Estimates, from a fitted model

# ML-estimated second-order elastic constant C11 [GPa]; ML-estimated thermal conductivity κ [W/(m K)]; ML-estimated characteristic Debye temperature [kelvin]; ML-estimated volume per atom [Å³]; ML-estimated formation enthalpy [eV/at.]
P4/nmm CaFH = 112 4.8 523 13.26 -2.45
CCo2P2Y = 316 12 489 13.03 -0.78
rubidium potassium nickel chloride (Rb0.94K0.06NiCl3) = 37.4 1.1 200 24.9 -1.56
intermetallic DyV2Rh10 = 343 27 394 14.54 -0.34
Ge2Ru2ScY = 236 6.7 355 17.35 -0.81
R-3c Cd2S3 = 89 1.8 231 22.3 -0.55
LiAl12 = 110 100 464 17.31 -0.06
Fe0.37Mn0.63 = 177 12 437 12.15 -0.05
Hf3P = 232 3.2 246 19.07 -0.90
Ga0.82Sc0.18N = 307 15 584 11.86 -0.93
B5Si3 = 294 44 957 10.84 -0.11
intermetallic Mn2Fe0.2SnPt0.8 = 140 6.8 255 16.12 -0.32
cesium thallium oxide (CsTlO2) = 112 1.7 207 18.92 -1.13
intermetallic Lu2Fe17 = 189 15 367 13.40 -0.06
intermetallic Ag0.9Au0.1 (Fm-3m) = 136 290 220 16.98 -0.02
Pr3Tl0.25H0.75 = 66 5.6 171 27.8 -0.34
thulium iron gallium silicide (Tm3Fe3Ga2Si) = 169 2.5 306 17.51 -0.55
La2C2.831Si0.118 = 145 2.7 348 17.49 -0.36
intermetallic Tm0.31Dy0.69Al2 = 159 17 385 20.1 -0.54
intermetallic Cd0.92In0.08 = 80 52 168 21.9 0.00
barium manganese chromium sulfide (Ba2MnCrS6) = 77 1.0 260 23.0 -1.47
Nb0.04Ti0.96C0.91 = 511 39 911 10.66 -0.97
manganese lead fluoride (MnPb2F6) = 104 1.0 246 15.05 -2.55
Ca2.99Mg0.01Fe1.96Rh0.04Si3O12 = 285 7.4 721 10.97 -2.98